Within ML-hybrid DFT (HSE06), the (101) surface of Lu2Hf2O7 [P43212] (from the bulk band edges) is found to have an ionization potential of 7.60 eV.
TiCaO3 [R-3] was studied in ML-r2SCAN+rVV10, where its mean lattice thermal conductivity with one isotope of each element at 300 K by the Boltzmann equation in r2SCAN equals 8.3 W/(m K).
Within an ML model of a dielectric-dependent hybrid with spin–orbit coupling, the interface of β-(InxGa1−x)2O3 (x = 0.125) with β-(AlxGa1−x)2O3 (x = 0.625), strained to β-Al1.25In0.5Ga0.25O3 (001) (remark: this method failed a lab check) is found to have an electron barrier from the first layer into the second of 1.22 eV.
Within ML-r2SCAN+U+rVV10, Mo2OF8 [P1] is found to have a hole mass of 10.5 m_e.
A neutral V_{Ta} center in Ta4HfC3 [R-3m] (Ta-rich conditions) was studied in ML-DFT (r2SCAN), where its formation energy equals 4.74 eV.
SrZnFr2Sb2 [P-4m2] was studied in ML-r2SCAN+rVV10, where its shear modulus equals 10.3 GPa.
Ag8Cu4Sr [I4/mmm] was studied in ML-DFT (r2SCAN), where its formation energy equals -0.02 eV/atom.
amorphous Ge25Si18Ga3Te54 was studied in ML-DFT (r2SCAN) (remark: a learned potential made the glass), where its static dielectric constant equals 18.0.
GaSiTeSe glass (atomic ratio Ga:Si:Te:Se = 5:18:9:68) was studied in ML-r2SCAN+D3 (remark: a learned potential made the glass), where its estimated gap without tail states equals 1.62 eV.
Within ML-r2SCAN with HSE06 band edges, an Al_{Ge} center in GeO2 [P3121] (remark: further charges may be stable) is found to have a transition level above valence band (0/-1) of 2.15 eV.
Within ML-HSEsol, VCrGe2O7 [P-1] is found to have a static dielectric constant of 12.0.
Within ML-r2SCAN with HSE06 band edges, an In_{i} center in In3LuO6 [R3c] (in the growth regime where the defect forms most readily) (remark: further charges may be stable) is found to have a formation energy with Fermi level in mid gap of -0.18 eV.
Within ML-r2SCAN+rVV10, silicon carbide (110) (zinc blende structure) with a rhodium(001) overlayer (remark: this method failed a lab check) is found to have a work of separation of 4.30 J/m².
Within ML-DFT (r2SCAN), a largely disordered PbTa electrode on a-Al2O3 (remark: a learned potential made the glass; this method failed a lab check) is found to have an effective work function of 4.16 eV.
Within ML-DFT (r2SCAN), LaMgTiN3 [Fddd] is found to have an estimated band gap of 1.07 eV.
IrLu6O12 [R-3] was studied in ML-DFT (r2SCAN) (remark: without LO-TO splitting), where its highest zone-center phonon equals 731 cm-1.